These calculated values have been blurred a little, so none is exact

- silicon, substitutional Sn on the Si sublattice diffusing with a Si vacancy [-1], unpaired electrons: 1: approximate HSE06 activation energy for migration (in all three dimensions) 1.25 eV
- ZnO, interstitial Fe atoms with charge +2, wurtzite, unpaired electrons: 4: approximate r2SCAN rate-limiting migration barrier (within the (0 0 1) plane) 0.59 eV
- zinc-blende ZnTe, 0 state of the Sn_Zn-V_Zn pair: approximate HSE06 migration enthalpy (in all three dimensions) 1.55 eV
- Si3N4 (P63/m), Ca_int(+2), β-phase: approximate r2SCAN rate-limiting migration barrier (along [0 0 1]) 0.21 eV
- Al2O3 (R-3c), Pd migration by the interstitial mechanism, corundum, charge 0: approximate r2SCAN migration enthalpy (within the (0 0 1) plane) 1.89 eV
- Si2N2O (Cmc21), C_int, q = -2, orthorhombic: approximate r2SCAN migration enthalpy (along [0 0 1]) 2.43 eV
- GeO2 (P42/mnm), F on O moving with a neighbouring V_O carrying total charge +1, rutile: approximate r2SCAN migration barrier (in all three dimensions) 3.49 eV
- bixbyite Sc2O3, +1 state of Cl_O with a neighbouring V_O: approximate r2SCAN (remark: At the lowest form or the saddle a carrier is only weakly bound, and spreads over much of the supercell) migration barrier (in all three dimensions) 2.14 eV
- fcc Al, substitutional Pt on the Al sublattice diffusing with a Al vacancy: approximate r2SCAN migration barrier (in all three dimensions) 0.68 eV
- GaAs (F-43m), vacancy-mediated Te diffusion, zinc-blende, on As's site, paired with a vacancy of As, charge -2: approximate HSE06 kinetic barrier to long-range diffusion (in all three dimensions) 3.19 eV
- InGaAs2, interstitially diffusing Cr carrying total charge +1, ordered zinc-blende, unpaired electrons: 5: approximate HSE06 long-range migration barrier (within the (0 0 1) plane) 0.85 eV
- Ga2O3 (C2/m), C on interstitial sites carrying total charge 0, β-phase: approximate HSE06 hopping barrier for long-range diffusion (along [0 1 0]) 1.48 eV
- ZrO2 (P21/c), Cl substituting O and migrating via a O vacancy with charge +3, monoclinic: approximate r2SCAN migration energy (within the (1 0 0) plane) 1.75 eV
- BAs, Hf(B) diffusing via V(B) in the -2 charge state, zinc-blende: approximate HSE06 (remark: In r2SCAN the search met a form with two or more host atoms on other elements' sites, 1.5 eV under the path's top; In r2SCAN, at the lowest form, the triplet lies only +0.37 eV from the closed shell before it relaxes, and it has a path only in the smaller cell) diffusion barrier (in all three dimensions) 3.39 eV
- TiSi2, Ag substituting Ti and migrating via a Ti vacancy, C54: approximate r2SCAN activation energy for migration (along [0 1 1]) 4.2 eV
- rock-salt MgO, F_O-V_O pair carrying total charge +1: approximate r2SCAN (remark: At the highest saddle the closed shell isn't the lowest electronic state) kinetic barrier to long-range diffusion (in all three dimensions) 4.59 eV